Surrogate-model predictions

crystal	symmetry	system	theory	remark	result
SrMg2In4	I4/mmm, tetragonal	-	ML-r2SCAN meta-GGA	-	predicted Eg 0.0 eV
CaMgZr3Te2O6	P2_1/c, monoclinic	-	ML-r2SCAN meta-GGA	without LO-TO splitting	highest-frequency Γ mode without LO–TO splitting 699 cm-1
U3Pt4Si4	C2/m, monoclinic	-	ML-r2SCAN meta-GGA	-	unscreened plasma frequency 1.6 eV
YTi2Ag2	I4/mmm, tetragonal	-	ML-r2SCAN meta-GGA	-	ΔHf 0.0 eV atom⁻¹
ScHS	P3121	(11-20) surface	ML-r2SCAN+rVV10	-	VBM depth below vacuum 5.8 eV
Ba8Y3Pa4BiS24	P1	F on S's site, in the growth that favours it most	ML-r2SCAN with HSE06 band edges	further charges may be stable	formation energy (EF = Eg/2) 0.6 eV
glassy Si0.74Ta0.15B0.11O1.49N0.35	-	-	ML-r2SCAN meta-GGA	a learned potential made the glass	energy of formation -2.5 eV atom⁻¹
(01-18) ScGa3O6 surface	R-3m, rhombohedral	-	ML-r2SCAN meta-GGA	-	E_surf 1.0 J/m^2
Ge0.875Si0.125/Ge0.25Si0.75 interface, coherently strained to (001)-oriented Ge	-	-	ML-HSE06 + SOC	this method failed a lab check	valence-band edge of Si0.125Ge0.875 above that of Si0.75Ge0.25 0.3 eV
Al2O3 with a crystalline W3HfN4 overlayer, interfacial oxygen 7 nm⁻²	-	-	ML-r2SCAN meta-GGA	a learned potential made the glass; this method failed a lab check	WF_eff 5.4 eV
amorphous Hf70Y24P6 oxide	-	-	ML-r2SCAN+rVV10	a learned potential made the glass	mass per unit volume 8.1 g/cm³
InRuBr7	P-1, triclinic	-	ML-r2SCAN+rVV10	-	ΔHf -0.6 eV atom⁻¹